Task: estimate the ML-r2SCAN+U result for MnTaCrO6 (space group Cm).
Answer: phonon cut-off frequency ν$_{max}$ 858 cm-1

Task: estimate the ML-r2SCAN+rVV10 result for Bi$_{11}$Sn$_{3}$KS$_{20}$ (space group P4$_{1}$22).
Answer: phonon cut-off frequency ν$_{max}$ 299 cm-1

Task: estimate the ML-r2SCAN result for Au$_{5}$Pd$_{6}$Ti (space group Cmmm).
Answer: phonon cut-off frequency ν$_{max}$ 220 cm-1

Q: What does ML-r2SCAN give for Li2Mg2AlGaH12 (space group Fm-3m)?
A: The phonon cut-off frequency ν$_{max}$ is 1867 cm-1.

Task: estimate the ML-r2SCAN result for Pt7Sr3 (space group C2/m).
Answer: phonon cut-off frequency ν$_{max}$ 192 cm-1

Q: What does ML-r2SCAN+rVV10 give for Zn2SeS (space group P-4m2)?
A: The phonon cut-off frequency ν$_{max}$ is 323 cm-1.

Q: What does ML-r2SCAN+rVV10 give for ZnRa$_{4}$Ge$_{12}$Te$_{14}$S$_{3}$ (space group P-4m2)?
A: The phonon cut-off frequency ν$_{max}$ is 324 cm-1.

Q: What does ML-r2SCAN+rVV10 give for Mg$_{3}$LiGe$_{4}$H$_{4}$ (space group Cc)?
A: The phonon cut-off frequency ν$_{max}$ is 1918 cm-1.

Q: What does ML-r2SCAN give for Y3O3S (space group R-3)?
A: The phonon cut-off frequency ν$_{max}$ is 555 cm-1.

Task: estimate the ML-r2SCAN+rVV10 result for calcium dibromide (space group P6$_{3}$mc).
Answer: phonon cut-off frequency ν$_{max}$ 266 cm-1

Q: What does ML-r2SCAN+rVV10 give for ErRbS$_{2}$ (space group P1)?
A: The phonon cut-off frequency ν$_{max}$ is 310 cm-1.

Q: What does ML-r2SCAN give for dipotassium sulfite (space group P-3m1)?
A: The phonon cut-off frequency ν$_{max}$ is 1054 cm-1.

Q: What does ML-r2SCAN give for GaO2 (space group P-1)?
A: The phonon cut-off frequency ν$_{max}$ is 1026 cm-1.

Q: What does ML-r2SCAN give for CdF$_{4}$ (space group P2$_{1}$/m)?
A: The phonon cut-off frequency ν$_{max}$ is 739 cm-1.

Q: What does ML-r2SCAN give for BiYS$_{3}$ (space group Pnma)?
A: The phonon cut-off frequency ν$_{max}$ is 319 cm-1.

Task: estimate the ML-r2SCAN result for Cu$_{2}$InBa$_{2}$K$_{4}$O$_{12}$ (space group P-31c).
Answer: phonon cut-off frequency ν$_{max}$ 803 cm-1

Task: estimate the ML-r2SCAN+rVV10 result for W3SeO8 (space group P-1).
Answer: phonon cut-off frequency ν$_{max}$ 964 cm-1

Q: What does ML-r2SCAN+rVV10 give for Al$_{2}$Mg$_{11}$Te$_{2}$Se$_{12}$ (space group R3)?
A: The phonon cut-off frequency ν$_{max}$ is 386 cm-1.

Task: estimate the ML-r2SCAN result for CaAs2O6 (space group P-31m).
Answer: phonon cut-off frequency ν$_{max}$ 782 cm-1

Task: estimate the ML-r2SCAN result for NbSc$_{3}$N$_{4}$ (space group Pm-3m).
Answer: phonon cut-off frequency ν$_{max}$ 621 cm-1

Task: estimate the ML-r2SCAN result for Zn$_{8}$Hf$_{3}$Ca$_{4}$O$_{18}$ (space group P321).
Answer: phonon cut-off frequency ν$_{max}$ 714 cm-1

Task: estimate the ML-r2SCAN result for Sn$_{2}$CaPN (space group Cmcm).
Answer: phonon cut-off frequency ν$_{max}$ 613 cm-1

Q: What does ML-r2SCAN give for Ba2Ac2ZnW2O12 (space group Amm2)?
A: The phonon cut-off frequency ν$_{max}$ is 872 cm-1.

Task: estimate the ML-r2SCAN+rVV10 result for Os$_{4}$H$_{3}$KN$_{2}$O (space group P2$_{1}$/c).
Answer: phonon cut-off frequency ν$_{max}$ 2192 cm-1

Q: What does ML-r2SCAN give for BiBeGd$_{7}$O$_{13}$ (space group P-31m)?
A: The phonon cut-off frequency ν$_{max}$ is 756 cm-1.

Q: What does ML-r2SCAN give for WYN$_{3}$ (space group R3c)?
A: The phonon cut-off frequency ν$_{max}$ is 960 cm-1.

Task: estimate the ML-r2SCAN result for Sr$_{2}$SbAsF$_{10}$ (space group I-42d).
Answer: phonon cut-off frequency ν$_{max}$ 595 cm-1

Q: What does ML-r2SCAN give for HHoSe$_{2}$O$_{8}$ (space group P2/c)?
A: The phonon cut-off frequency ν$_{max}$ is 3075 cm-1.

Q: What does ML-r2SCAN+U give for VScO$_{3}$ (space group R-3)?
A: The phonon cut-off frequency ν$_{max}$ is 690 cm-1.

Task: estimate the ML-r2SCAN result for CaAs2O4 (space group P-3m1).
Answer: phonon cut-off frequency ν$_{max}$ 851 cm-1

Q: What does ML-r2SCAN give for Ag$_{3}$Sn$_{2}$ (space group P-3m1)?
A: The phonon cut-off frequency ν$_{max}$ is 150 cm-1.

Q: What does ML-r2SCAN+U+rVV10 give for Mn$_{4}$KCl$_{9}$ (space group I4$_{1}$/a)?
A: The phonon cut-off frequency ν$_{max}$ is 294 cm-1.